Estimates for ideal, clean interfaces

Q: What does ML-predicted r²SCAN+rVV10 give for rhombohedral TlBiS$_2$ (10$\bar{1}$4) deposited on cubic HfO$_2$ (110)?
A: The work of separation per unit area is 0.79 J/m^2.

Task: estimate the ML-predicted r²SCAN+rVV10 result for trigonal Ta$_2$C (0001) deposited on hexagonal Cd (10$\bar{1}$1).
Answer: work of separation per unit area 3.16 J/m^2

Q: What does ML-predicted r²SCAN+rVV10 give for cubic FeNi$_3$ (111) deposited on monoclinic Nb$_2$O$_5$ (100) (remark: this method failed a lab check: work of separation)?
A: The work of separation per unit area is 1.4 J/m^2.

Q: What does ML-predicted r²SCAN+rVV10 give for rhombohedral Ni$_3$C (01$\bar{1}$2) deposited on orthorhombic FeP$_2$ (001) (remark: this method failed a lab check: work of separation)?
A: The work of separation per unit area is 3.82 J/m^2.

Q: What does ML-predicted r²SCAN+rVV10 give for cubic TaN (100) deposited on cubic NaCl (110) (remark: this method failed a lab check: work of separation)?
A: The work of separation per unit area is 0.47 J/m^2.

Q: What does ML-predicted r²SCAN+rVV10 give for orthorhombic Ni$_2$Ge (100) deposited on tetragonal TaO$_2$ (110)?
A: The work of separation per unit area is 1.55 J/m^2.

Task: estimate the ML-predicted r²SCAN+rVV10 result for orthorhombic Ru$_2$Si (001) deposited on orthorhombic Pd$_7$Se$_4$ (110).
Answer: work of separation per unit area 3.04 J/m^2

Task: estimate the ML-predicted r²SCAN+rVV10 result for P63/mmc Dy(10-10) on P4/mmm FePt(101).
Answer: work of separation per unit area 3.34 J/m^2

Q: What does ML-predicted r²SCAN+rVV10 give for trigonal Ge$_2$As$_2$Te$_5$ (0001) deposited on orthorhombic NaAlF$_4$ (010)?
A: The work of separation per unit area is 0.23 J/m^2.

Task: estimate the ML-predicted r²SCAN+rVV10 result for a Pt (111) coating on PbO (001) (litharge type) (remark: this method failed a lab check: a work of adhesion's change between two substrates).
Answer: interface separation energy 1.19 J/m^2

Task: estimate the ML-predicted r²SCAN+rVV10 result for hexagonal Be (0001) deposited on rutile RuO$_2$ (101).
Answer: work of separation per unit area 4.14 J/m^2

Task: estimate the ML-predicted r²SCAN+rVV10 result for monoclinic ScTaO$_4$ (110) deposited on rhombohedral NdAlO$_3$ (10$\bar{1}$4).
Answer: work of separation per unit area 2.19 J/m^2

Q: What does ML-predicted r²SCAN+rVV10 give for Fm-3m Au(111) on I41/a ZrGeO4(001) (remark: this method failed a lab check: work of separation)?
A: The work of separation per unit area is 0.61 J/m^2.

Q: What does ML-predicted r²SCAN+rVV10 give for rhombohedral RhF$_3$ (0001) deposited on monoclinic Nb$_2$O$_5$ (100)?
A: The work of separation per unit area is 1.17 J/m^2.

Q: What does ML-predicted r²SCAN+rVV10 give for orthorhombic FeP$_2$ (001) deposited on rhombohedral RbYS$_2$ (10$\bar{1}$4)?
A: The work of separation per unit area is 0.74 J/m^2.

Q: What does ML-predicted r²SCAN+rVV10 give for monoclinic NbTe$_2$ (10$\bar{1}$) deposited on L10 MnPt (101)?
A: The work of separation per unit area is 1.16 J/m^2.

Q: What does ML-predicted r²SCAN+rVV10 give for hexagonal Dy (0001) deposited on cubic ScAl$_3$ (111)?
A: The work of separation per unit area is 2.35 J/m^2.

Q: What does ML-predicted r²SCAN+rVV10 give for a Cr (110) coating on ZnTiO$_3$ (10$\bar{1}$4) (ilmenite type) (remark: this method failed a lab check: a work of adhesion's change between two substrates)?
A: The interface separation energy is 2.25 J/m^2.

Q: What does ML-predicted r²SCAN+rVV10 give for I4/mcm Hf2Ge(112) on Fm-3m Au(100)?
A: The work of separation per unit area is 3.8 J/m^2.

Task: estimate the ML-predicted r²SCAN+rVV10 result for tetragonal Zr$_3$Te (101) deposited on tetragonal SrGa$_4$ (101).
Answer: work of separation per unit area 2.56 J/m^2

Task: estimate the ML-predicted r²SCAN+rVV10 result for CsCl-type TmTl (110) deposited on orthorhombic GdAlO$_3$ (110) (remark: this method failed a lab check: work of separation).
Answer: work of separation per unit area 1.85 J/m^2

Task: estimate the ML-predicted r²SCAN+rVV10 result for tetragonal Zr$_3$Te (110) deposited on perovskite NdGaO$_3$ (001) (remark: this method failed a lab check: work of separation).
Answer: work of separation per unit area 3.09 J/m^2

Q: What does ML-predicted r²SCAN+rVV10 give for Fm-3m PtSn2(110) on Immm Na2PtO2(010) (remark: this method failed a lab check: work of separation)?
A: The work of separation per unit area is 0.97 J/m^2.

Q: What does ML-predicted r²SCAN+rVV10 give for trigonal CdAs$_2$O$_6$ (10$\bar{1}$0) deposited on ferroelectric orthorhombic ZrO$_2$ (100)?
A: The work of separation per unit area is 2.63 J/m^2.